Properties predicted by machine learning for possibly hypothetical materials.

| Compound | Method | Estimated second layer's gap [eV] |
|---|---|---|
| GaAsP (P fraction 0.0625)/In0.125Ga0.875As0.75P0.25 heterojunction, (001) orientation, at the in-plane lattice constant of InP | ML-HSE06+SOC | 0.78 |
| Al0.9375Ga0.0625As0.375Sb0.625/Cd0.1875Mg0.8125Se0.8125Te0.1875 heterojunction, (001) orientation, at the in-plane lattice constant of InP | ML-HSE06+SOC | 2.52 |
| InGaAs (In fraction 0.8125)/Al0.9375Ga0.0625As0.4375Sb0.5625 heterojunction, (001) orientation, at the in-plane lattice constant of ZnS0.875Se0.125 | ML-HSE06+SOC | 0.77 |
| In0.75Ga0.25As0.75Sb0.25/InAlAs (In fraction 0.4375) heterojunction, (001) orientation, at the in-plane lattice constant of InP | ML-HSE06+SOC | 1.52 |
| In0.75Al0.1875Ga0.0625P/InP heterojunction, (110) orientation, at the in-plane lattice constant of GaAs | ML-HSE06+SOC | 1.39 |
| HgZnTe (Hg fraction 0.125)/GaSb heterojunction, (001) orientation, at the in-plane lattice constant of InAs0.9375Sb0.0625 | ML-HSE06+SOC | 0.569 |
| In0.4375Al0.5625As0.25Sb0.75/GaAsSb (Sb fraction 0.9375) heterojunction, (001) orientation, at the in-plane lattice constant of In0.875Ga0.125As | ML-HSE06+SOC | 0.606 |
| InAlN (In fraction 0.1875)/AlGaN (Al fraction 0.625) heterojunction, (0001) orientation, at the in-plane lattice constant of GaN | ML-HSE06+SOC | 4.31 |
| GaPSb (Sb fraction 0.0625)/InAsP (P fraction 0.375) heterojunction, (001) orientation, at the in-plane lattice constant of ZnTe | ML-HSE06+SOC | 0.592 |
| AlAsP (P fraction 0.125)/In0.1875Al0.6875Ga0.125As heterojunction, (001) orientation, at the in-plane lattice constant of InP | ML-HSE06+SOC | 1.68 |
| GaAs0.625P0.125Sb0.25/InP heterojunction, (001) orientation, at the in-plane lattice constant of GaAs | ML-HSE06+SOC | 1.44 |
| In0.75Ga0.25As0.9375Sb0.0625/Al0.0625Ga0.9375As0.1875Sb0.8125 on GaAs0.125Sb0.875(001) | ML-HSE06+SOC | 0.566 |
| GaAsSb (Sb fraction 0.375)/SiGe (Ge fraction 0.84375) heterojunction, (001) orientation, at the in-plane lattice constant of In0.75Al0.25As | ML-HSE06+SOC | 0.254 |
| InGaAs (In fraction 0.5)/InGaP (In fraction 0.9375) heterojunction, (001) orientation, at the in-plane lattice constant of GaAs | ML-HSE06+SOC | 1.44 |
| InGaAs (In fraction 0.6875)/Al0.4375Ga0.5625P0.5625Sb0.4375 heterojunction, (001) orientation, at the in-plane lattice constant of InP | ML-HSE06+SOC | 1.26 |
| Ge/Al0.625Ga0.375P on GaAs(001) | ML-HSE06+SOC | 1.80 |
| InAlAs (In fraction 0.8125)/InAlAs (In fraction 0.1875) heterojunction, (001) orientation, at the in-plane lattice constant of InP | ML-HSE06+SOC | 1.75 |
| In0.75Ga0.25As0.8125P0.1875/InGaAs (In fraction 0.625) heterojunction, (001) orientation, at the in-plane lattice constant of InP | ML-HSE06+SOC | 0.525 |
| GaAsSb (Sb fraction 0.5)/Hg0.4375Zn0.5625S0.4375Se0.4375Te0.125 heterojunction, (001) orientation, at the in-plane lattice constant of InP | ML-HSE06+SOC | 1.05 |
| InGaAs (In fraction 0.3125)/GaAsSb (Sb fraction 0.8125) heterojunction, (110) orientation, at the in-plane lattice constant of Al0.5625Ga0.4375As | ML-HSE06+SOC | 0.493 |
| GaN/In0.1875Al0.5625Ga0.25N heterojunction, (0001) orientation, at the in-plane lattice constant of AlN | ML-HSE06+SOC | 3.41 |
| GaPSb (Sb fraction 0.4375)/SiGe (Ge fraction 0.90625) heterojunction, (001) orientation, at the in-plane lattice constant of In0.4375Al0.5625As | ML-HSE06+SOC | 0.376 |
| In0.1875Al0.125Ga0.6875As0.125P0.875/AlGaAs (Al fraction 0.75) heterojunction, (110) orientation, at the in-plane lattice constant of GaAs | ML-HSE06+SOC | 1.96 |
| Si0.21875Ge0.78125/Si0.25Ge0.75 on Si0.5Ge0.5(001) | ML-HSE06+SOC | 0.85 |
| In0.9375Ga0.0625P0.5Sb0.5/In0.1875Al0.8125As0.1875Sb0.8125 on GaP(001) | ML-HSE06+SOC | 0.528 |
| AlAs0.8125P0.1875/In0.5625Al0.4375P on Al0.5625Ga0.4375P(001) | ML-HSE06+SOC | 1.75 |
| Al0.8125Ga0.1875As0.5Sb0.5/In0.75Al0.25As on InP(001) | ML-HSE06+SOC | 0.88 |
| In0.375Ga0.625As0.8125P0.1875/Al0.75Ga0.25As0.75P0.25 heterojunction, (110) orientation, at the in-plane lattice constant of GaP | ML-HSE06+SOC | 1.46 |
| In0.3125Al0.6875As0.6875P0.3125/GaAs heterojunction, (001) orientation, at the in-plane lattice constant of In0.0625Al0.9375As | ML-HSE06+SOC | 1.19 |
| GaSb/InGaSb (In fraction 0.0625) heterojunction, (001) orientation, at the in-plane lattice constant of InAs0.75Sb0.25 | ML-HSE06+SOC | 0.371 |
| Mg0.125Zn0.875O/GaN on GaN(10−10) | ML-HSE06+SOC | 3.03 |
| AlGaSb (Al fraction 0.6875)/In0.25Al0.75As0.1875Sb0.8125 heterojunction, (001) orientation, at the in-plane lattice constant of InAs | ML-HSE06+SOC | 1.39 |